Task: estimate the ML-DD-RSH-CAM with spin-orbit coupling result for K$_{3}$SnOF$_{5}$ (P2$_{1}$).
Answer: predicted energy band gap 8.4 eV

Task: estimate the ML model of a dielectric-dependent hybrid + spin-orbit coupling result for a NaNb$_{0.5}$Sb$_{0.5}$O$_{3}$/BaSnO$_{3}$ heterostructure (substrate: SrTiO$_{3}$(001)) (remark: this method failed a lab check).
Answer: conduction band offset (BaSnO$_{3}$ relative to NaNb$_{0.5}$Sb$_{0.5}$O$_{3}$) -1.1 eV

Task: estimate the ML-r²SCAN+rVV10 result for I-42m NiSi3P4(102) on F-43m HfPdSn(100) (remark: this method failed a lab check).
Answer: work of separation 1.9 J/m2

Q: What does ML-DFT-LDA give for a neutral vacant Ag site in Ba$_{8}$Ag (I4/mmm) (Ag-rich)?
A: The E$_{form}$ is 0.5 eV.

Q: What does ML-r²SCAN+rVV10 give for the (11-1) surface of LaCuSe2 (P21/c)?
A: The ionization energy is 4.9 eV.

Q: What does ML-r²SCAN with HSE06's shift give for amorphous zirconium aluminum hafnium silicon oxide (Al/(Zr+Al+Hf+Si) = 0.28, Hf/(Zr+Al+Hf+Si) = 0.11, Si/(Zr+Al+Hf+Si) = 0.11) (remark: a learned potential made the glass; this method failed a lab check)?
A: The predicted optical band gap (Tauc) is 5.4 eV.

Q: What does ML-r²SCAN+rVV10 give for B$_{12}$H$_{14}$Sc$_{2}$S$_{6}$ (P-1)?
A: The predicted energy band gap is 2.5 eV.

Q: What does ML-DFT (r2SCAN) give for Rb3SmF6 (P21/c) (remark: without LO-TO splitting)?
A: The ω$_{max}$(Γ) is 444 cm^-1.